Estimated by a model fitted to DFT

Q: What does estimated HSE06 give for a complex of Na substituting for B and Si substituting for B (Na_B–Si_B) in boron nitride (BN) [F-43m]?
A: The pairing energy for neutral pair from neutral constituents (energy cost of separating the pair) is 5.42 eV.